A fitted model's guesses for possibly hypothetical materials

an ML model of an optimally tuned hybrid with spin-orbit coupling run on AlIn₂GaB₄O₁₂ in P1̄ finished: estimated bandgap = 6.61 eV
ML-r2SCAN with HSE06 band edges run on Ni2In on AlSb(001) (remark: this method failed a lab check) finished: n-type SBH = 0.94 eV